Values estimated by a neural network for known or invented materials (not simulated directly)

A substitutional nitrogen impurity at the selenium site in BaSe (barium monoselenide) in #225 was studied in ML-hybrid DFT (HSE06) (remark: further charges may be stable), where its (-/0) charge transition level above the VBM equals 1.81 eV.